Learned estimates of DFT results for real and hypothetical materials (not simulated directly):

With ML-r2SCAN+U, we obtain for tetragonal VSnO(PO4)2 in P4/ncc, tetragonal a slope of ln(magnetic moment) vs. ln(volume) of 0.10.
Calculations on orthorhombic V12CrSn3 in Aem2, orthorhombic with ML-DFT (r2SCAN) yield a slope of ln(magnetic moment) vs. ln(volume) of 5.25.
With ML-DFT (r2SCAN), we obtain for rhombohedral Th9Ni4N8 in R-3m, rhombohedral a slope of ln(magnetic moment) vs. ln(volume) of 3.52.
Calculations on tetragonal Pb2IrO4 in P4_2/mbc, tetragonal with ML-DFT (r2SCAN) yield a slope of ln(magnetic moment) vs. ln(volume) of 0.55.